Predictions of a model fitted to DFT for possibly hypothetical materials (not first-principles results):

crystal & space group & method & result \\
\hline
KSnHF6 & P1 & ML-r2SCAN & estimated Eg^dir 6.2 eV \\
SrNbVO6 & Cm & ML-r²SCAN+U & phonon cut-off frequency ν_max 959 cm-1 \\